PbBaCaO4 in Cmcm, orthorhombic, Ba-on-Ca antisite; ML-r2SCAN with HSE06 band edges (remark: further charges may be stable); (0/-) thermodynamic transition level above the valence band edge: 3.0 eV